According to ML-DFT-r2SCAN, MgVO(AsO4) (space group P212121) (at 300 K) has a κL (isotopically pure) of 1.63 W m⁻¹ K⁻¹.
According to ML-DFT-HSE06, Ca₃NTeP (space group P2₁/m) has a predicted bandgap of 1.50 eV.
According to ML-r²SCAN+U, Na₂V₆NiO₁₁ (space group C2/m) has an effective mass of holes of 5.1 mₑ.
At the ML-DFT-HSE06 level, C on Al's site in GaAl3As4 (space group P-43m) (remark: further charges may be stable) shows a donor level (+1/0) above Ev of 1.40 eV.
According to ML-r²SCAN+rVV10, MgZn₂Be₃Te₆ (space group C2) (temperature: 300) has a κL (avg., isotopically pure, 300 K, r2SCAN-BTE) of 14.3 W m⁻¹ K⁻¹.
According to ML-HSE06+SOC, a Ga₀.₁₈₇₅In₀.₈₁₂₅As/Al₀.₈₁₂₅In₀.₁₈₇₅Sb heterostructure, pseudomorphic on InAs₀.₃₁₂₅Sb₀.₆₈₇₅(001) (remark: this method failed a lab check) has an Ev(first layer) - Ev(second layer) of 0.03 eV.
According to ML-r²SCAN on a learned potential's paths, N vacancy (V(N)) diffusion in Zr₇MoN₈ (space group Fm3̄m) (path: the easiest) has a migration energy ΔEm of 3.07 eV.
At the ML-r²SCAN with HSE06's shift level, a-P₀.₅₈La₀.₃Hf₀.₁₂Ox (remark: a learned potential made the glass; this method failed a lab check) shows a predicted optical gap E_opt from Tauc extrapolation of 6.64 eV.
At the ML model of a dielectric-dependent hybrid+SOC level, a β-In₀.₂₅Al₀.₇₅GaO₃/β-Ga₁.₂₅Al₀.₇₅O₃ heterostructure, pseudomorphic on β-Al₁.₅In₀.₅O₃(001) (remark: this method failed a lab check) shows an Ec(second layer) - Ec(first layer) of 0.20 eV.
At the ML-DFT-r2SCAN level, the (114) surface plane of MnNiRuSn (space group I4̄m2) shows a specific surface energy of 1.62 J/m2.
According to ML-DFT-r2SCAN, CaPd₂Zn₉ (space group I4₁/amd) has a predicted bandgap of 0.00 eV.
According to ML-DFT-r2SCAN, a crystalline MoNbN₂/ZrO₂ gate stack (remark: a learned potential made the glass; this method failed a lab check) has a gate electrode EWF of 3.71 eV.
According to ML-r²SCAN+rVV10, a-Si₀.₄₈Al₀.₄₁Zn₀.₁₁Ox (remark: a learned potential made the glass) has a ΔEf of -2.92 eV per atom.
At the ML-HSE06+SOC level, a Ga₀.₆₂₅In₀.₃₇₅As/Al₀.₈₇₅Ga₀.₁₂₅As₀.₇₅Sb₀.₂₅ heterostructure, pseudomorphic on GaSb(110) (remark: this method failed a lab check) shows an Ev(first layer) - Ev(second layer) of 0.16 eV.
At the ML model of the study of adsorption in HSE06+D4 (starting from r²SCAN+rVV10's structures) level, the (010) surface plane of K₅LiIn₂NHS₅ (space group Cc) shows a HSE06+D4 adsorption energy of oxygen of 1.43 eV.
According to an ML model of a dielectric-dependent hybrid+SOC, SrSn0.75Ge0.25O3/La0.5Bi0.5ScO3 on SrTiO3(001) (remark: this method failed a lab check) has an Ec(second layer) - Ec(first layer) of 1.09 eV.